Approximate values from a learned model for materials that may not exist (not first-principles results):

We ran ML-r2SCAN+rVV10 on CaSnH2S4O16 in Cm, #8 and found that its E_coh per atom is 4.49 eV/atom.

When Mg2Zr20Sc3Ga55 in P-1, #2 is calculated with ML-r2SCAN meta-GGA, the E_coh per atom is 4.12 eV/atom.

We ran ML-r2SCAN meta-GGA on Sr2RhGa3 in P63/mmc, #194 and found that its E_coh per atom is 3.47 eV/atom.

When K14Ba2YGa7O28 in C2, #5 is calculated with ML-r2SCAN meta-GGA, the E_coh per atom is 4.18 eV/atom.